- orthorhombic Na<sub>9</sub>Li<sub>3</sub>Au<sub>4</sub>Se<sub>2</sub>O<sub>6</sub> (Pmmn, no. 59): ML-r2SCAN meta-GGA direction-averaged phonon thermal conductivity of the isotopically pure crystal at room temperature from the Boltzmann transport equation with r2SCAN 1.58 W/m-K
- glassy Hf<sub>0.58</sub>Al<sub>0.36</sub>Zr<sub>0.06</sub>O<sub>x</sub>N<sub>y</sub> (N/(N+O) = 0.22): ML-r2SCAN+rVV10 (remark: a learned potential made the glass) volumetric mass density 7.60 g/cc